Calculated results with some random noise added

approximate HSE06 predicts that a single Ga atom replacing Al paired with interstitial O at nearest-neighbour distance in α-Al2O3 (space group R-3c) has a transition level above valence band (+1/0) of 0.85 eV.

approximate HSE06 gives N on O's site next to Sr on Hf's site in HfO2 (space group Pca21) a E_C − ε(-1/-2) of 3.68 eV.

approximate HSE06 gives the Si-on-C substitution with Ti on the Si sublattice as its nearest neighbour in 4H-SiC a complex binding energy for total charge +3 of 1.35 eV.